Estimates for ideal, clean interfaces

surrogate r²SCAN+rVV10 gives Li (110) on Mg3P2 (110) (remark: this method failed a lab check: work of separation) a work of separation of 1.23 J/m².
surrogate r²SCAN+rVV10 gives Ba4Ta2O9 (10-12) on CaTe (100) a work of separation of 0.69 J/m².
surrogate r²SCAN+rVV10 gives Pd7Se2 (001) on BP (110) (remark: this method failed a lab check: work of separation) a work of separation of 2.15 J/m².
surrogate r²SCAN+rVV10 gives Mo (110) on MgSe2 (110) (remark: this method failed a lab check: work of separation) a work of separation of 2.88 J/m².